Estimated by a model fitted to DFT

{"compound": "LaRh₂(100) (Fd-3m) on top of Ag₂BaS₂(0001) (P-3m1)", "method": "ML-estimated r2SCAN+rVV10", "remark": "this method failed a lab check: work of separation", "work of separation [J/m²]": 2.3}
{"compound": "Nb₄N₅(100) (I4/m) on top of TiSb₂(101) (I4/mcm)", "method": "ML-estimated r2SCAN+rVV10", "work of separation [J/m²]": 2.2}
{"compound": "P42/mnm IrO2(110) on Pm-3m AuZn(100)", "method": "ML-estimated r2SCAN+rVV10", "work of separation [J/m²]": 3.3}
{"compound": "Sr₂TiO₄(110) (I4/mmm) on top of TiS₃(001) (P2₁/m)", "method": "ML-estimated r2SCAN+rVV10", "work of separation [J/m²]": 0.3}